Surrogate-model predictions

* SiC (P63mc), Bi migration by the vacancy mechanism, 4H, on Si's site, paired with a vacancy of Si, charge -1: estimated r2SCAN migration barrier 4.29 eV
* ferroelectric orthorhombic HfO2, In atom occupying a Hf site paired with a V_Hf vacancy: ML-estimated HSE06 binding energy of the 0 complex 0.81 eV